Within ML-r2SCAN+rVV10 and r2SCAN, C5H8LiBrO4 [P1] is found to have a largest thin-film piezoelectric coefficient e31,f of 0.160 C m⁻².

Within ML-r²SCAN, RbAu(ClO3)4 [C2] is found to have a largest thin-film piezoelectric coefficient e31,f of 0.159 C m⁻².

BiGaO2S [P4mm] was studied in ML-r²SCAN, where its largest thin-film piezoelectric coefficient e31,f equals 1.41 C m⁻².

Tl₂MnV₂O₇ (thallium manganese vanadium oxide) [P-42₁m] was studied in ML-r2SCAN+U and HSE06, where its largest thin-film piezoelectric coefficient e31,f equals 0.264 C m⁻².

NiScTeO₆ [P4₂nm] was studied in ML-PBEsol+U, where its largest thin-film piezoelectric coefficient e31,f equals 0.99 C m⁻².

Within ML-r²SCAN, Gd₂Ag₂SeS₃ [Cm] is found to have a largest thin-film piezoelectric coefficient e31,f of 0.302 C m⁻².

Within ML-r2SCAN and HSE06, Sm₃MnTeS₇ [P6₃] is found to have a largest thin-film piezoelectric coefficient e31,f of 0.65 C m⁻².

Zn₂SnGeAs₄ [I-4] was studied in ML-r²SCAN, where its largest thin-film piezoelectric coefficient e31,f equals 0.127 C m⁻².

Mg₃W₂O₇ (magnesium tungsten oxide) [Cc] was studied in ML-r2SCAN+U and HSE06, where its largest thin-film piezoelectric coefficient e31,f equals 0.72 C m⁻².

KFe(HPSe₃)₂ [P6₃mc] was studied in ML-r2SCAN+U and HSE06, where its largest thin-film piezoelectric coefficient e31,f equals 0.141 C m⁻².

Within ML-r²SCAN, Pb3(PO4)F3 [P1] is found to have a largest thin-film piezoelectric coefficient e31,f of 1.06 C m⁻².

MgBi₃Fe₃TiO₁₂ [R3] was studied in ML-r2SCAN+U and HSE06, where its largest thin-film piezoelectric coefficient e31,f equals 4.3 C m⁻².

Within ML-r²SCAN, Ra₃Gd₄O₉ (radium gadolinium oxide) [R3] is found to have a largest thin-film piezoelectric coefficient e31,f of 0.356 C m⁻².

Within ML-r²SCAN, ScAgSeS [P21] is found to have a largest thin-film piezoelectric coefficient e31,f of 0.47 C m⁻².

Within ML-r2SCAN+rVV10 and r2SCAN, BaP (barium phosphide) [P-62m] is found to have a largest thin-film piezoelectric coefficient e31,f of 0.137 C m⁻².

Within ML-r²SCAN, intermetallic Ta₂NiPtSn₂ [I-42d] is found to have a largest thin-film piezoelectric coefficient e31,f of 0.57 C m⁻².

Within ML-r2SCAN+U and HSE06, Ce(HSeO₂)₃ [R3m] is found to have a largest thin-film piezoelectric coefficient e31,f of 0.323 C m⁻².

Within ML-r2SCAN+rVV10 and r2SCAN, Sr₂SnSe₄ (strontium tin selenide) [Ama2] is found to have a largest thin-film piezoelectric coefficient e31,f of 0.74 C m⁻².

Within ML-r2SCAN+rVV10 and r2SCAN, Ga₃P₂Se₆S₄ [C2] is found to have a largest thin-film piezoelectric coefficient e31,f of 0.146 C m⁻².

Au3Ge5P6 [I-43m] was studied in ML-r²SCAN, where its largest thin-film piezoelectric coefficient e31,f equals 0.157 C m⁻².

Within ML-r2SCAN+rVV10 and r2SCAN, FrCs₃H₂₈C₁₆O₂₄ [Cc] is found to have a largest thin-film piezoelectric coefficient e31,f of 0.203 C m⁻².

Within ML-r2SCAN and HSE06, BaVO₄ (barium vanadium oxide) [I4₁md] is found to have a largest thin-film piezoelectric coefficient e31,f of 0.50 C m⁻².

Within ML-r²SCAN, LaBiV₂O₈ (lanthanum bismuth vanadium oxide) [I-4m2] is found to have a largest thin-film piezoelectric coefficient e31,f of 1.45 C m⁻².

Bi₂S₂(TeS₃) [Aem2] was studied in ML-r2SCAN+rVV10 and r2SCAN, where its largest thin-film piezoelectric coefficient e31,f equals 0.67 C m⁻².